ML estimates for possibly hypothetical materials (not first-principles results):

Task: estimate the ML-r²SCAN+rVV10 result for VIr3(111) (Pm-3m) grown on SiO2(01-11) (P3221) (remark: this method failed a lab check).
Answer: W_sep 1.89 J/m²

Task: estimate the ML-r²SCAN+rVV10 result for In(001) (I4/mmm) grown on WC(11-20) (P-6m2) (remark: this method failed a lab check).
Answer: W_sep 2.49 J/m²

Task: estimate the ML-r²SCAN+rVV10 result for Ti3InN(100) (Pm-3m) grown on AlN(10-10) (P63mc) (remark: this method failed a lab check).
Answer: W_sep 2.72 J/m²

Task: estimate the ML-r²SCAN+rVV10 result for CaCN2(01-12) (R-3m) grown on La2Zr2O7(110) (Fd-3m) (remark: this method failed a lab check).
Answer: W_sep 0.82 J/m²

Q: What does ML-r²SCAN+rVV10 give for Ir(100) (Fm-3m) grown on Dy2O2Te(103) (I4/mmm) (remark: this method failed a lab check)?
A: The W_sep is 2.22 J/m².

Task: estimate the ML-r²SCAN+rVV10 result for CaMg2N2(10-11) (P-3m1) grown on CaO(100) (Fm-3m) (remark: this method failed a lab check).
Answer: W_sep 0.81 J/m²

Task: estimate the ML-r²SCAN+rVV10 result for NbN(100) (Fm-3m) grown on KAlF4(001) (P4/mbm) (remark: this method failed a lab check).
Answer: W_sep 0.24 J/m²

Task: estimate the ML-r²SCAN+rVV10 result for Pbam Ru5Si3(010) on I41/amd TiO2(112) (remark: this method failed a lab check).
Answer: W_sep 1.41 J/m²

Task: estimate the ML-r²SCAN+rVV10 result for CsAgO(110) (I4/m) grown on SrGa4(112) (I4/mmm) (remark: this method failed a lab check).
Answer: W_sep 0.70 J/m²

Q: What does ML-r²SCAN+rVV10 give for Fm-3m ScS(100) on P63/mmc WS2(0001) (remark: this method failed a lab check)?
A: The W_sep is 0.58 J/m².

Task: estimate the ML-r²SCAN+rVV10 result for Au(110) (Fm-3m) grown on CuGaSe2(110) (I-42d) (remark: this method failed a lab check).
Answer: W_sep 1.15 J/m²

Q: What does ML-r²SCAN+rVV10 give for Fm-3m HoAs(100) on I4/mmm XeF2(101) (remark: this method failed a lab check)?
A: The W_sep is 2.32 J/m².